Surrogate-model predictions

4H-silicon carbide, Mg_Si-Y_C by surrogate HSE06 hybrid DFT (remark: shallow levels aren't counted) → trap level Et − Ev (+3/+2) 0.11 eV